Estimates, from a fitted model

Columns: ML-estimated linear thermal expansion coefficient [ppm/°C]; ML-estimated enthalpy of formation [eV atom⁻¹]; ML-estimated average atomic volume [Å³]; ML-estimated thermal conductivity k [W/(m K)]
Eu₀.₉₉Mn₀.₅₇Ca₀.₄₃O₂ 13, -2.96, 14.4, 2.57
Cs₂Ga₂As₂O₉ 16, -1.98, 17.9, 2.12
NbFeP 8, -0.85, 12.9, 11.5
LuSbO4 7.1, -2.67, 12.2, 5.2
CsLa(TeO₄)₂ 11, -1.93, 16.1, 1.95
LiGaGe2O6 6.8, -2.12, 10.9, 5.7
Ca4YB3S10 11, -1.59, 21, 1.41
Hf₂BTe 8, -0.93, 18.3, 22.6
Ca₀.₃₄Sr₀.₆₆MoO₄ 13, -2.66, 14.0, 3.00
Zn₃(FeS₃)₂ 9, -0.78, 19.7, 3.98
La0.85Ce0.15H1.9 (space group Fm-3m) 13, -0.70, 15.3, 15.5
TeS₂ 27, 0.00, 26, 1.79
Cu₂PtSn 16, -0.25, 14.5, 46.7
Cu₂Sr₂TeO₆ 12, -1.87, 14.6, 2.01
Sm₆Si₈Co₄O₂₉ 9, -3.11, 11.9, 2.64
SbGeTe3 15, -0.13, 31, 0.69
ZrBeP₃ 8, -0.82, 16.0, 7.0
Sr₂GdNbO₆ 8, -3.37, 14.3, 2.25
Lu₃Si₂ 11, -0.86, 22, 6.6
Al₀.₁Fe₀.₉ 11, -0.07, 12.1, 24.3
Si₀.₇₅Ge₀.₂₅O₂ 11, -2.86, 12.8, 4.46
HfSb 10, -0.73, 23, 13.2
La₀.₉₂Bi₀.₀₈Br₃ 25, -2.23, 31, 0.63
Co₃.₂₄Fe₀.₇₆N 12, -0.04, 10.4, 12.5